ML estimates (not simulated directly).

| Formula | Space group | Functional | Onset of direct absorption at 10 per μm [eV] |
|---|---|---|---|
| ThSb2Br2F7 | Imm2 | ML-r²SCAN+rVV10 shifted to the HSE06 gap | 4.33 |
| FrAlV4CrAgO14 | P-1 | ML-r²SCAN+U shifted to the HSE06 gap | 4.19 |
| TiGeSe3 | P-1 | ML-r²SCAN+rVV10 shifted to the HSE06 gap | 1.31 |
| K2Rb3NaPb3Cl18 | P312 | ML-r²SCAN+rVV10 shifted to the HSE06 gap | 3.32 |
| MgBaSe2 | Pmn21 | ML-r²SCAN shifted to the HSE06 gap | 3.99 |
| H16PdC11N6 | Cc | ML-r²SCAN+rVV10 shifted to the HSE06 gap | 4.47 |
| Ca(PF6)F | Pmna | ML-r²SCAN shifted to the HSE06 gap | 10.62 |
| Hf3Nb6Bi2RuO26 | I-4m2 | ML-r²SCAN+rVV10 shifted to the HSE06 gap | 3.85 |